Estimated by a model fitted to DFT

hafnon, HfSiO4, vacancy on the O sublattice and Ga substituting for Hf side by side / estimated HSE06 (remark: shallow levels aren't counted) / position of the +2/+1 level above the VBM: 0.11 eV